## NiWO3F2 (Pmn21)
ML-HSE06 hybrid DFT results
static dielectric constant: 10.8

## Tl14CuNi7Cl21F8 (Pm)
ML-r2SCAN+U and HSE06 results
static dielectric constant: 16.7

## NaB3O5 (sodium triborate) (P212121)
ML-r2SCAN meta-GGA results
static dielectric constant: 5.23

## ZnCdFe4O8 (R3m)
ML-r2SCAN+U and HSE06 results
static dielectric constant: 16.0

## TlHClF (Pc)
ML-r2SCAN and HSE06 results
static dielectric constant: 17.6

## MgBeS2 (Cm)
ML-r2SCAN meta-GGA results
static dielectric constant: 7.1

## Ra6MnO8 (Fm-3m)
ML-r2SCAN meta-GGA results
static dielectric constant: 28.3

## KNaZnSiSe4 (P4/nbm)
ML-r2SCAN and r2SCAN+rVV10 results
static dielectric constant: 9.1

## La3AgGeS7 (P63)
ML-r2SCAN meta-GGA results
static dielectric constant: 15.8

## Ba2AlSi2B3O12 (P21/c)
ML-r2SCAN meta-GGA results
static dielectric constant: 8.6

## MgCd2S3 (Cmc21)
ML-r2SCAN and r2SCAN+rVV10 results
static dielectric constant: 7.8

## KPO3 (potassium metaphosphate) (Pbcm)
ML-r2SCAN meta-GGA results
static dielectric constant: 5.62

## Cs2ZnO2 (Ibam)
ML-r2SCAN+rVV10 and HSE06 results
static dielectric constant: 11.5

## TiSnSe3 (R3)
ML-r2SCAN and r2SCAN+rVV10 results
static dielectric constant: 51.4

## Pb2Ti4O9F2 (C2/m)
ML-r2SCAN meta-GGA results
static dielectric constant: 68

## BeMg2Lu6O12 (P-6)
ML-HSE06 hybrid DFT results
static dielectric constant: 16.4

## NaZnPO4·H2O (Pna21)
ML-r2SCAN meta-GGA results
static dielectric constant: 5.53

## PaSn3O8 (Cm)
ML-r2SCAN+U and HSE06 results
static dielectric constant: 17.7

## Ba3YBiS6 (Amm2)
ML-r2SCAN and r2SCAN+rVV10 results
static dielectric constant: 19.4

## Gd2ZrCrAsO9 (P212121)
ML-r2SCAN and HSE06 results
static dielectric constant: 17.4

## CsRb2Sc3Al6F30 (P-1)
ML-r2SCAN meta-GGA results
static dielectric constant: 6.29

## Na2Zr5Cu5Ag3F35 (P21)
ML-PBE0 results
static dielectric constant: 8.6

## Be7ZnAs4P4 (P21)
ML-r2SCAN meta-GGA results
static dielectric constant: 12.2

## Sc4Ir2O9 (P-3c1)
ML-r2SCAN+U and HSE06 results
static dielectric constant: 15.3

## Na12AcTiS16 (Fm-3m)
ML-r2SCANh results
static dielectric constant: 8.3

## BaAgScTe3 (P21/m)
ML-r2SCAN and r2SCAN+rVV10 results
static dielectric constant: 16.3

## CuGaTeS (Cc)
ML-r2SCAN meta-GGA results
static dielectric constant: 12.1

## Zr3SnGe4O12 (Pm)
ML-HSE06 hybrid DFT results
static dielectric constant: 16.9

## Ba3RaTa2O9 (Pbcn)
ML-r2SCAN+U and HSE06 results
static dielectric constant: 27.1

## NaMg2AlTe4 (P-42m)
ML-r2SCAN+rVV10 results
static dielectric constant: 7.3

## Sr4AsSbO (I4mm)
ML-r2SCAN and r2SCAN+rVV10 results
static dielectric constant: 18.8

## CuAuF6 (P21/c)
ML-r2SCAN and HSE06 results
static dielectric constant: 10.1